{"formula": "Cs2HfO3", "sg": "Cmcm", "xc": "ML-DFT-r2SCAN", "universal anisotropy index A^U": 4.0}
{"formula": "Tl2ZnSnO6", "sg": "Ibca", "case": "at 300 K", "xc": "ML-DFT-r2SCAN", "median τph (heat carriers) [ps]": 14.5}
{"formula": "VIrRh9W", "sg": "P-3m1", "xc": "ML-DFT-r2SCAN", "resistivity scaling figure of merit ρλ for the best axis [×10⁻¹⁶ Ω m²]": 7.7}
{"formula": "La2Pd4AgGe3", "sg": "P-4m2", "xc": "ML-DFT-r2SCAN", "reflectance at 633 nm [%]": 50.7}
{"formula": "Ti3Al4Fe7Si3", "sg": "P4/mmm", "xc": "ML-DFT-r2SCAN", "elastic constant C11 [GPa]": 307}
{"formula": "VReO4", "sg": "C2/m", "xc": "ML-r²SCAN+U", "phonon free energy at 200 K [meV per atom]": 69.0}
{"formula": "Mg2V2O7", "sg": "P-1", "case": "H on O's site, in the growth that favours it most", "xc": "ML-r²SCAN with HSE06 band edges", "remark": "further charges may be stable", "ΔEf(q = +2) with the Fermi energy at the VBM [eV]": -2.81}
{"formula": "Sm3Co3Ga", "sg": "Cmcm", "xc": "ML-DFT-r2SCAN", "absorptive part of the interband relative permittivity at 3 eV": 13.4}
{"formula": "Cu6SF2", "sg": "P-31m", "xc": "ML-DFT-r2SCAN", "magnetic moment [μB/atom]": 0.000}
{"formula": "LaRuAg", "sg": "Imma", "xc": "ML-DFT-r2SCAN", "DOS spin polarization at EF [%]": -4}
{"formula": "Al5Co6Ir7Pt5Au", "sg": "Cmmm", "xc": "ML-DFT-r2SCAN", "total solar absorptance of an opaque surface [%]": 37.9}
{"formula": "CdCaO2", "sg": "P4/mmm", "xc": "ML-DFT-r2SCAN", "phonon free energy at 50 K [meV per atom]": 47.4}